Machine-learning estimates, not calculations

estimated r2SCAN+rVV10 run on P63/mmc Os(10-10) on Cmcm TaB(111) finished: work of separation = 5.88 J/m²
estimated r2SCAN+rVV10 run on rhombohedral CuAlO₂ (112̄0)/cubic Xe (111) finished: work of separation = 0.24 J/m²
estimated r2SCAN+rVV10 run on cubic PaIr₃ (111)/monoclinic ScAl₃N₄ (010) [wurtzite (11-20)] (remark: this method failed a lab check: work of separation) finished: work of separation = 2.51 J/m²
estimated r2SCAN+rVV10 run on hexagonal Mg (0001)/trigonal NiTe₂ (0001) finished: work of separation = 1.01 J/m²
estimated r2SCAN+rVV10 run on tetragonal CsAuCl₃ (112)/cubic AlSb (110) finished: work of separation = 1.09 J/m²
estimated r2SCAN+rVV10 run on rhombohedral RbSmS₂ (0001)/rhombohedral RbTbSe₂ (112̄0) finished: work of separation = 0.42 J/m²
estimated r2SCAN+rVV10 run on Fd-3m ZrW2(100) on I41/amd TiO2(112) (remark: this method failed a lab check: work of separation) finished: work of separation = 2.94 J/m²
estimated r2SCAN+rVV10 run on cubic PdAs₂ (111)/cubic GaSb (111)A (remark: this method failed a lab check: work of separation) finished: work of separation = 1.47 J/m²
estimated r2SCAN+rVV10 run on orthorhombic TlAgTe (001)/trigonal ZrS₂ (0001) finished: work of separation = 0.28 J/m²
estimated r2SCAN+rVV10 run on cubic Si (111)/tetragonal Sr₄P₂O (110) finished: work of separation = 1.27 J/m²
estimated r2SCAN+rVV10 run on tetragonal Nb₅Se₄ (110)/tetragonal MnGa (001) finished: work of separation = 2.01 J/m²
estimated r2SCAN+rVV10 run on Pm-3m TaIr3(111) on Pm-3m ScPt(110) finished: work of separation = 4.02 J/m²
estimated r2SCAN+rVV10 run on Ca(111) on W-ended WC(0001) (tungsten carbide structure) (remark: this method has passed no lab check, and failed one on pairs that react) finished: work of separation = 2.27 J/m²
estimated r2SCAN+rVV10 run on cubic HfO₂ (111)/tetragonal Cs₂HgO₂ (110) finished: work of separation = 0.76 J/m²
estimated r2SCAN+rVV10 run on Hf (0001) on a rock salt-type ZrC (110) substrate (remark: this method has passed no lab check, and failed one on pairs that react) finished: work of separation = 4.55 J/m²
estimated r2SCAN+rVV10 run on hexagonal WC (112̄0)/cubic Al (111) finished: work of separation = 4.03 J/m²
estimated r2SCAN+rVV10 run on tetragonal NbGa₃ (101)/tetragonal Ta₂B (211) finished: work of separation = 3.89 J/m²
estimated r2SCAN+rVV10 run on cubic DyH₂ (111)/trigonal CaIr₂P₂ (0001) (remark: this method failed a lab check: work of separation) finished: work of separation = 2.03 J/m²
estimated r2SCAN+rVV10 run on cubic Pd₁₆S₇ (110)/orthorhombic Rb₂ZnCl₄ (010) (remark: this method failed a lab check: work of separation) finished: work of separation = 0.61 J/m²
estimated r2SCAN+rVV10 run on orthorhombic HfSi (110)/triclinic HfZrO₄ (001) [baddeleyite (001)] (remark: this method failed a lab check: work of separation) finished: work of separation = 1.63 J/m²
estimated r2SCAN+rVV10 run on hexagonal WN (101̄0)/cubic LuMg (100) finished: work of separation = 3.46 J/m²
estimated r2SCAN+rVV10 run on tetragonal Pd₄S (100)/W (111) [Im3̄m] finished: work of separation = 4.75 J/m²
estimated r2SCAN+rVV10 run on Pt₃Sn (111) on a SiC (110) (zinc blende type) substrate (remark: this method failed its lab check) finished: work of separation = 3.28 J/m²
estimated r2SCAN+rVV10 run on cubic Cu (100)/rhombohedral RbLaO₂ (101̄4) (remark: this method failed a lab check: work of separation) finished: work of separation = 0.8 J/m²